A machine-learned model estimated all of the following values to approximate the stated functional; they are not calculations or measurements. Some random noise has been added.

The defect binding energy (pair and separate parts all uncharged, positive means bound) that estimated HSE06 assigns to a complex of a single H interstitial and the As_Zn substitutional defect at nearest-neighbour separation in ZnSe (F-43m) is 2.0 eV.
The estimated HSE06 data give the pair binding energy (neutral charge states, negative if unbound) for germanium with one N atom in an interstitial position sitting right next to an extra Hf atom between lattice sites as 2.7 eV.
What does estimated r2SCAN give for the interfacial work of separation of the interface between NiAl(110) and Sc2O3(110) (bixbyite structure) containing 7.3e14 Mg atoms per square centimetre (remark: not checked against measurements)? 1.4 J/m².
As for an empty As lattice site in AlAs after capturing one S atom in an interstitial position, the neutral-pair binding energy with estimated HSE06 comes out at 6.0 eV.
For wurtzite GaN with the Ga monovacancy sitting right next to Se substituting for N, the binding energy (cost of moving the two defects far apart, all species neutral) at the estimated HSE06 level of theory is 4.65 eV.
